Estimates for ideal, clean interfaces

At the estimated r2SCAN+rVV10 level, a film of Nb (100) (Im-3m) on GaN (110) (F-43m) (remark: this method failed a lab check: work of separation) shows an interfacial work of separation of 2.9 J/m^2. At the estimated r2SCAN+rVV10 level, a film of Zr5Te4 (100) (I4/m) on AgCuS (010) (Cmcm) (remark: this method failed a lab check: work of separation) shows an interfacial work of separation of 1 J/m^2. According to estimated r2SCAN+rVV10, a film of PdCoO2 (01-15) (R-3m) on TiS3 (001) (P21/m) (remark: this method failed a lab check: work of separation) has an interfacial work of separation of 1.2 J/m^2. At the estimated r2SCAN+rVV10 level, a film of LaSb (100) (Fm-3m) on Bi12SiO20 (100) (I23) (remark: this method failed a lab check: work of separation) shows an interfacial work of separation of 1.3 J/m^2. According to estimated r2SCAN+rVV10, a film of YAg (110) (Pm-3m) on ZrS2 (0001) (P-3m1) (remark: this method failed a lab check: work of separation) has an interfacial work of separation of 1.8 J/m^2. At the estimated r2SCAN+rVV10 level, a film of TaN (10-11) (P-62m) on Pt3Si (10-1) (C2/m) shows an interfacial work of separation of 3 J/m^2. According to estimated r2SCAN+rVV10, a film of Sn (100) (I41/amd) on Ba2ZnBi2 (110) (Ibam) (remark: this method failed a lab check: work of separation) has an interfacial work of separation of 0.8 J/m^2. According to estimated r2SCAN+rVV10, a film of Nb2Se (100) (C2/m) on Re (10-10) (P63/mmc) has an interfacial work of separation of 3.1 J/m^2. According to estimated r2SCAN+rVV10, a film of CaSnO3 (10-14) (R-3) on Si3Ge (110) (P-4m2) [diamond structure (100)] has an interfacial work of separation of 1.5 J/m^2. At the estimated r2SCAN+rVV10 level, a film of NbSe2 (0001) (P63/mmc) on Fe3Al (110) (Fm-3m) shows an interfacial work of separation of 1.8 J/m^2. According to estimated r2SCAN+rVV10, C2/m TaAs2(20-1) on Fm-3m Ca(111) has an interfacial work of separation of 2.4 J/m^2. At the estimated r2SCAN+rVV10 level, Re(0001) on LiGaO2(010) (β-NaFeO2 structure) (remark: this method failed a lab check: a work of adhesion's change between two substrates) shows an interfacial work of separation of 1.6 J/m^2.